Approximate values from a learned model for known or invented materials (not calculations)

Mg(SeH)I (Pnma) by ML-r²SCAN, averaged at 300 K, over all directions → direction-averaged hole mass 1.21 m_0
Sn (tin) (P6₃/mmc, #194), Ga at infinite dilution by ML-r²SCAN+rVV10 → solution enthalpy referenced to the pure solute element 0.32 eV
ordered Cd₀.₅Zn₀.₅Te (P4̄m2, #115), Znᵢ by ML-r²SCAN+rVV10 with HSE06 band edges (remark: further charges may be stable) → charge-state transition level (0/+) referenced to the VBM 1.33 eV
Mg₂RhGa₈ (P4/mmm, #123) by ML-r2SCAN → unscreened plasma frequency 6.57 eV
ordered Mg₀.₂₅Cd₀.₇₅O (P4̄3m, #215), Fe_Mg by ML-HSE06 (remark: further charges may be stable) → charge-state transition level (0/+) referenced to the VBM 1.86 eV
In2B (R-3m), (0001) surface by ML-PBEsol → work function 4.06 eV
NiHf(FeO₃)₂ (C2/c, #15), neutral Vac_O, O-rich by ML-r²SCAN+U → energy of formation 4.36 eV
FeTi2SbO8 (C2/m), (32-1) surface by ML-BEEF-vdW, on RPBE's structures → adsorption energy ΔE_F calculated with the BEEF-vdW functional 0.94 eV